tetragonal Y<sub>3</sub>Co<sub>4</sub>As<sub>9</sub>Au<sub>8</sub> (P4/mmm) / ML-DFT (r2SCAN) / plasma energy 3.01 eV